Estimates, from a fitted model

# ML-estimated formation enthalpy [eV/atom]
Nb$_{5}$Sn$_{4}$ -0.26
LiCaAs -1.2
Ba$_{2}$Li$_{6}$Mo$_{4}$NiO$_{18}$ -2.3
manganese disilicide (MnSi$_{2}$) -0.28
antimony pentafluoride (SbF$_{5}$) -2.3
Ca$_{3}$Ga$_{6}$Si$_{7}$Ir$_{3}$ -0.57
K$_{2}$Sn$_{2}$P$_{2}$PdF$_{18}$ -2.6
Mg$_{2}$Pd -0.51
GdPd$_{2}$ -0.9
LaHoF4 -3.9
ErSeCl -2.3
Cs$_{4}$MgCl$_{6}$ -2.3
Hf$_{2}$Tl$_{2}$Se$_{5}$ -1.1
Cs$_{2}$KYCl$_{6}$ [No. 225] -2.5
Cs$_{2}$KLuCl$_{6}$ -2.5
zinc hydride (ZnH$_{2}$) 0.04